Machine-learning estimates, not calculations

With estimated r2SCAN+rVV10, we obtain for a Cu₃Au(111)/ZrO₂(001) (baddeleyite type) stack (remark: this method failed a lab check: a work of adhesion's change between two substrates) a work of separation of 0.9 J/m².

Calculations on NiAl(110) on top of LiF(100) with estimated r2SCAN+rVV10 (remark: this method failed a lab check: work of separation) yield a work of separation of 0.41 J/m².

Calculations on YOF(0001) on top of NaBiO₃(0001) with estimated r2SCAN+rVV10 yield a work of separation of 0.26 J/m².

Calculations on YbPd(110) on top of CdTe(110) with estimated r2SCAN+rVV10 (remark: this method failed a lab check: work of separation) yield a work of separation of 1.6 J/m².

With estimated r2SCAN+rVV10, we obtain for Pm-3m ZrIr3(100) on Pm-3m TiIr3(110) a work of separation of 5.68 J/m².

Calculations on Te(101̄0) on top of ZnRh₂O₄(110) with estimated r2SCAN+rVV10 yield a work of separation of 1.69 J/m².

Calculations on Mo₂B(001) on top of Zr₅Si₃(101̄0) with estimated r2SCAN+rVV10 yield a work of separation of 4.62 J/m².

Calculations on LaNi₂(100) on top of MgCu₂(110) with estimated r2SCAN+rVV10 yield a work of separation of 2.91 J/m².

With estimated r2SCAN+rVV10, we obtain for I4/mcm Mo5Si3(101) on Pnma Pt2Ge3(100) a work of separation of 3.48 J/m².

With estimated r2SCAN+rVV10, we obtain for a CoAl(110)/CuAl2-structured Ta₂Si(112) stack (remark: this method has passed no lab check, and failed one on pairs that react) a work of separation of 3.78 J/m².

With estimated r2SCAN+rVV10, we obtain for YZn(100) on top of ferroelectric orthorhombic HfO₂(110) (remark: this method failed a lab check: work of separation) a work of separation of 2.06 J/m².

Calculations on P63/mmc Na3As(10-10) on R-3m YOF(0001) with estimated r2SCAN+rVV10 yield a work of separation of 0.31 J/m².

Calculations on CuGaO₂(011̄2) on top of AgIn₅Se₈(001) with estimated r2SCAN+rVV10 yield a work of separation of 0.42 J/m².

Calculations on W₅Si₃(110) on top of RbBr(110) with estimated r2SCAN+rVV10 (remark: this method failed a lab check: work of separation) yield a work of separation of 0.59 J/m².

With estimated r2SCAN+rVV10, we obtain for ZnGeN₂(010) on top of NaMgF₃(010) a work of separation of 1.33 J/m².

With estimated r2SCAN+rVV10, we obtain for I4/mmm Bi2O2Te(103) on Cmc21 Sr2Nb2O7(010) a work of separation of 0.55 J/m².